Machine-learning estimates for known or invented materials (not simulated directly):

(11-20) V3YO6 surface (P6322) | ML-r2SCAN | surface energy: 1.4 J/m²